ML estimates for known or invented materials.

With ML-r²SCAN+rVV10, we obtain for amorphous Zr67La33 oxide (remark: a learned potential made the glass) a mass density of 5.75 g/cm^3. Calculations on amorphous Mo50Si43Al7 with ML-DFT-r2SCAN (remark: a learned potential made the glass) yield a mass density of 7.12 g/cm^3. With ML-r²SCAN+rVV10, we obtain for amorphous Na0.52Ga0.48Ox (remark: a learned potential made the glass) a mass density of 3.90 g/cm^3. With ML-r²SCAN+rVV10, we obtain for amorphous Hf0.5Al0.19Zr0.16Si0.15Ox (remark: a learned potential made the glass) a mass density of 6.76 g/cm^3. Calculations on amorphous Ti0.53Ag0.25Se0.22 with ML-r²SCAN+rVV10 (remark: a learned potential made the glass) yield a mass density of 6.37 g/cm^3. With ML-r²SCAN+rVV10, we obtain for amorphous Si0.72B0.22P0.06Ox (remark: a learned potential made the glass) a mass density of 2.15 g/cm^3. Calculations on amorphous Si0.51Li0.49Ox with ML-r²SCAN+rVV10 (remark: a learned potential made the glass) yield a mass density of 2.36 g/cm^3. Calculations on amorphous B0.62Si0.22P0.16Ox with ML-r²SCAN+rVV10 (remark: a learned potential made the glass) yield a mass density of 2.09 g/cm^3. Calculations on amorphous Sn37Ga37Al26 oxide with ML-r²SCAN+rVV10 (remark: a learned potential made the glass) yield a mass density of 5.44 g/cm^3. With ML-r²SCAN+rVV10, we obtain for amorphous Sb0.42S0.3W0.15Ge0.13 (remark: a learned potential made the glass) a mass density of 5.88 g/cm^3. Calculations on amorphous Sn0.83Al0.1As0.07 with ML-r²SCAN+rVV10 (remark: a learned potential made the glass) yield a mass density of 5.75 g/cm^3. Calculations on amorphous Ag8Se72Te20 with ML-r²SCAN+rVV10 (remark: a learned potential made the glass) yield a mass density of 5.10 g/cm^3. Calculations on amorphous Li71Hf18Si11 oxide with ML-r²SCAN+rVV10 (remark: a learned potential made the glass) yield a mass density of 4.26 g/cm^3. With ML-r²SCAN+rVV10, we obtain for amorphous aluminum zirconium oxynitride (Al0.98Zr0.02O0.604N0.604) (remark: a learned potential made the glass) a mass density of 3.15 g/cm^3. With ML-r²SCAN+rVV10, we obtain for amorphous Si38Ba38La24 oxide (remark: a learned potential made the glass) a mass density of 4.81 g/cm^3. Calculations on amorphous In0.51Zn0.39P0.1Ox with ML-r²SCAN+rVV10 (remark: a learned potential made the glass) yield a mass density of 6.01 g/cm^3. Calculations on amorphous Se0.51As0.35S0.14 with ML-r²SCAN+rVV10 (remark: a learned potential made the glass) yield a mass density of 4.12 g/cm^3. With ML-r²SCAN+rVV10, we obtain for amorphous Al0.81Si0.15Ba0.04Ox (remark: a learned potential made the glass) a mass density of 3.16 g/cm^3. With ML-r²SCAN+rVV10, we obtain for amorphous Sb0.55As0.45 (remark: a learned potential made the glass) a mass density of 5.79 g/cm^3. Calculations on amorphous Hf0.76Ta0.16La0.08Ox with ML-r²SCAN+rVV10 (remark: a learned potential made the glass) yield a mass density of 9.00 g/cm^3. With ML-r²SCAN+rVV10, we obtain for amorphous zirconium lanthanum aluminum oxynitride (Zr0.55La0.35Al0.1O0.869N0.604) (remark: a learned potential made the glass) a mass density of 5.60 g/cm^3. With ML-r²SCAN+rVV10, we obtain for amorphous Si53Al26B21 oxynitride with 14% N (remark: a learned potential made the glass) a mass density of 2.40 g/cm^3. Calculations on amorphous Ta0.69Sb0.31 with ML-r²SCAN+rVV10 (remark: a learned potential made the glass) yield a mass density of 13.33 g/cm^3. Calculations on amorphous Ti88Ni12 oxide with ML-r²SCAN+rVV10 (remark: a learned potential made the glass) yield a mass density of 4.06 g/cm^3.